Neural-network predictions for materials that may not exist:

crystal & symmetry & system & theory & remark & result \\
\hline
Cu2Sb on a ZnO(000-1) substrate & - & - & ML-r2SCAN with HSE06 band edges & this method failed a lab check & electron barrier 0.43 eV \\
(1-10) Ge1 H64 Si15 surface & P1 & - & ML-r2SCAN+rVV10 & - & surface energy 0.07 J/m2 \\
Gd1 Se2 Tl1 & Fd-3m & - & ML-DFT (r2SCAN) & without LO-TO splitting & highest zone-center phonon 157 cm-1 \\
B1 Cd4 F7 H4 & P3m1 & substitutional Na impurity at the Cd site & an ML model of the study of a defect (r2SCAN+rVV10, against HSE06's band edges, with one trapped carrier's self-interaction removed) & further charges may be stable & defect's formation energy in mid-gap, under the growth that favours it 1.10 eV \\
F17 Re3 Sr4 Te3 & P-3m1 & - & ML-r2SCAN+rVV10 & - & formation energy -2.92 eV/atom \\
Mg17MnIrPt2 & P-6m2 & - & ML-DFT (r2SCAN) & - & shear modulus 30.1 GPa \\
trigonal Pr2O3(01-11) grown on LaBO3(101) & - & - & ML-r2SCAN+rVV10 with HSE06 band edges & 4f levels left out & valence offset (film less substrate) 0.93 eV \\
Bi6 Cu4 Hg5 Te20 & Fddd & - & ML-DFT (r2SCAN) & - & formation energy -0.14 eV/atom \\